Within ML-r²SCAN with HSE06's shift, amorphous Ge71B19Si10 oxynitride with 46% N (remark: a learned potential made the glass; this method failed a lab check) is found to have an estimated Tauc gap of 3.6 eV.
CaS(100) (Fm$\bar{3}$m) covered by IrO$_{2}$(100) (P4$_{2}$/mnm) was studied in ML-r²SCAN+rVV10 with HSE06 band edges (remark: this method failed a lab check), where its electron barrier equals 2.0 eV.
Ba2TeSe (space group R-3m) was studied in ML-r²SCAN+rVV10, where its electron effective mass equals 0.4 m_e.
Within ML-DFT-r2SCAN, Mg$_{5}$Ir(021) surface (space group Cmmm) is found to have a surface energy of 0.9 J/m2.
Sr$_{2}$Ag(PO$_{4}$)$_{2}$(001) surface (space group C2/m) (from the bulk band edges) was studied in ML-DFT-HSE06, where its ionization potential equals 6.9 eV.
Within ML-r²SCAN+rVV10, Sr$_{2}$InGaSe$_{5}$ (space group Cmc2$_{1}$) is found to have a bulk modulus of 44 GPa.
Within ML-r²SCAN+rVV10 with HSE06 band edges, I on Te's site in Cs2Te3 (space group Cmc21) (remark: further charges may be stable) is found to have a transition level above valence band (+1/0) of 0.7 eV.
C$_{13}$H$_{14}$ClNO$_{2}$Cu$_{2}$ (space group P2$_{1}$) was studied in ML-DFT-HSE06, where its estimated band gap equals 3.3 eV.
MnTi4(PO4)6 (space group R-3) was studied in ML-r²SCAN+U and HSE06, where its static dielectric constant equals 13.
Within ML-DFT-r2SCAN, CaRuSn$_{2}$ (space group P2$_{1}$/m) is found to have an estimated band gap of 0.0 eV.
Rb$_{2}$HgTe$_{2}$ (space group Ibam) was studied in ML-r²SCAN+rVV10, where its estimated band gap equals 1.6 eV.
The (01-12) surface of Hf4TaC5 (space group R-3m) was studied in ML-DFT-r2SCAN, where its adsorption energy of F by r2SCAN equals -1.8 eV.
Within ML-DFT-r2SCAN, a dilute Ga impurity in Cu (space group Fm$\bar{3}$m) is found to have a heat of solution from its element of -0.4 eV.
Within ML-DFT-r2SCAN, Ac2HPO2 (space group Imm2) is found to have a formation energy of -2.5 eV/atom.
P63/mmc MoS2(0001) on P-3m1 CaMg2Sb2(0001) was studied in ML-r²SCAN+rVV10 with HSE06 band edges, where its valence offset (film less substrate) equals -1.3 eV.
Y$_{2}$ZnSn$_{4}$Si(103) surface (space group I4/mmm) was studied in ML-RPBE, where its adsorption energy of N by RPBE equals -0.4 eV.
PbV$_{2}$O$_{6}$ (space group Pnma) was studied in ML-DFT-r2SCAN, where its mean linear thermal expansion at 300 K equals 12 ppm/K.
a NiSi$_{2}$(111) contact to PdSe$_{2}$ monolayer was studied in ML-r²SCAN+rVV10, where its unrelaxed work of separation equals 1.8 J/m².
Ba$_{4}$MgZnIr$_{2}$O$_{12}$ (space group P2$_{1}$/m) was studied in ML-DD-r²SCANH with spin-orbit coupling, where its estimated band gap equals 2.0 eV.
Sr$_{3}$Tm$_{2}$Ag$_{10}$Pb$_{15}$(110) surface (space group P2$_{1}$/c) was studied in ML-DFT-r2SCAN, where its work function equals 3.8 eV.
Within ML-DFT-r2SCAN, the neutral $\mathrm{V_{Cu}}$ defect in NiCu$_{2}$ (space group C2/m) (copper-rich environment) is found to have a formation energy of 1.2 eV.
Within ML-DFT-r2SCAN, amorphous silicon lanthanum oxynitride (La/(Si+La) = 0.12, N/(N+O) = 0.19) (remark: a learned potential made the glass) is found to have an estimated gap with tail states of 3.6 eV.
CaZnH$_{4}$O$_{4}$ (space group P1) was studied in ML-r²SCAN, without spin-orbit coupling, over all directions, where its electron effective mass equals 0.5 m_e.
NdFeC$_{2}$ (space group Cc) was studied in ML-DFT-r2SCAN, where its plasma frequency equals 0.7 eV.
a-Al$_{0.49}$Ti$_{0.4}$Si$_{0.06}$Mg$_{0.05}$O$_{1.7}$ was studied in ML-DFT-r2SCAN (remark: a learned potential made the glass), where its formation energy equals -3.0 eV/atom.
Sr$_{4}$Mn$_{3}$O$_{10}$(001) surface (space group Cmce) (from the bulk band edges) was studied in ML-r²SCAN+U, where its ionization potential equals 6.4 eV.
CsRbTe$_{2}$ (space group Pmc2$_{1}$) (at 300 kelvin) was studied in ML-r²SCAN+rVV10, where its isotopically pure lattice thermal conductivity equals 0.5 W/(m K).
LiSb(PO$_{4}$)$_{2}$ (space group Cm) was studied in ML-DFT-r2SCAN, where its bulk modulus equals 58 GPa.
Within ML-r²SCAN+U, RbMn3AlO8 (space group Cm) is found to have a hole mass of 9 m_e.
Within ML-DFT-HSE06, CdInAsS (space group Pca2$_{1}$) is found to have a formation energy of -0.5 eV/atom.
In on c-BN(110) was studied in ML-DFT-r2SCAN, where its interface energy equals 3.3 J/m².
CsRb$_{3}$CePu$_{3}$Tl$_{4}$Cl$_{24}$ (space group P$\bar{3}$1c) was studied in ML-r²SCAN+rVV10, where its electron effective mass equals 35 m_e.